Approximate values from a learned model for materials that may not exist:

[ML-r²SCAN+rVV10] a-BCOH (atomic ratio B:C:O:H = 9:71:4:16, ρ = 2.420 g/cm³) (remark: a learned potential made the glass): ΔEf = 0.25 eV/atom
[ML-r²SCAN+rVV10] P4/nmm HfSiS(001) on Pnma CoB(210) (remark: this method failed a lab check): interfacial work of separation = 1.12 J/m²